Values estimated by a neural network (not simulated directly).

ML-r²SCAN run on Zr-Cu-Ga compound Zr2Cu2Ga3 (Cmcm, #63) finished: lowest plasmon = 15.4 eV
ML-r²SCAN run on Rh3B2 (rhodium boride) (Fdd2, #43) finished: elastic constant (C33) = 344 GPa
ML-r²SCAN run on Li2Ba(SiO3)2 (P-1) finished: electron mass (along c) = 0.49 m_e
ML-r²SCAN run on YI3Al2 (Cmmm, #65) finished: wavelength (dip in reflectance) = 469 nm